To the reader: each result here is what a machine-learned model estimates the named functional would give, not a calculation or measurement. Some random noise has been added.

In estimated HSE06, the binding energy (separated minus paired, all defects neutral) associated with the Fe_i defect paired with the Sr_Ge substitutional defect at nearest-neighbour distance in SiGe (F-43m) is 2.48 eV.
Estimated r2SCAN+rVV10 predicts the relaxed separation work for the Co(0001)/Al-ended γ-LiAlO2-type LiAlO2(101) boundary decorated with an amount of Al equivalent to 0.25 ML (remark: this method failed a lab check: a work of adhesion's change between two substrates) to be 2.4 J/m2.
With exchange and correlation described by estimated HSE06, the pairwise binding energy for a single Mo interstitial and Co at an interstitial site in adjacent positions in the Y2O3 (Ia-3) lattice (remark: all defects neutral) is 1.64 eV.
The estimated r2SCAN number for the solute segregation energy (energy with the dopant at its preferred interface site less that with it in the semiconductor) of one Al atom in place of a host Si atom where Nb3Ga2 (relaxed from COD 1523839) meets SiGe(110) (remark: an idealized interface) is -1.0 eV.
Density functional theory with estimated HSE06 puts the interstitial detachment energy (cost of moving the added interstitial far from the cluster, all species neutral) for an extra Hf atom between lattice sites trapped by the Sn2V cluster in Si at 2.2 eV.
Density functional theory with estimated r2SCAN puts the interfacial segregation energy (energy at the preferred interface site, taking the semiconductor interior as zero) for interstitial Cu at the interface that SiGe(001) forms with MnSi (remark: an idealized interface) at -1.0 eV.
The estimated HSE06 value of the binding energy (neutral pair relative to its separate neutral parts, positive if bound) for the C adatom with substitutional Br on the S site as its nearest neighbour in monolayer WS2 is 2.08 eV.
The estimated HSE06 prediction for the neutral-state binding energy of a vacancy on the Te sublattice immediately neighbouring a single Fe atom replacing Cd in zinc-blende CdTe is 0.2 eV.
System: Mo(110) on ZrN(110) (rock salt structure) with 6.8 atoms of O per square nanometre where the two meet (remark: not checked against measurements); functional: estimated r2SCAN; work of separation after relaxation: 1.1 J/m2.
If estimated r2SCAN is used for the Be_Ge substitutional defect at the Ge(001) face beneath a layer of Sb (remark: an idealized interface), the resulting segregation energy (minimum dopant energy over interface sites minus its energy within the semiconductor) is -1.3 eV.
The predicted defect-pair binding energy (all species neutral, positive for attraction) for the first-neighbour pair formed by a single As atom replacing S and Ag at an interstitial site in ZnS (F-43m), using estimated HSE06, is about 3.6 eV.
Applied to Si containing a single Nb interstitial attached to a vacancy whose nearest neighbours include two Ga, estimated HSE06 gives the trap binding energy (last interstitial only, all species neutral, positive if trapped) as 2.01 eV.
If you need the neutral-pair binding energy for the nearest-neighbour configuration of F on the Mo sublattice and P on the Te sublattice in monolayer MoTe2, estimated HSE06 gives 2.3 eV.
With the estimated r2SCAN functional, the solute segregation energy (energy with the dopant at its preferred interface site less that with it in the semiconductor) for the NbGe2/Ge(110) interface with an extra Ag atom between lattice sites (remark: an idealized interface) works out to -1.9 eV.
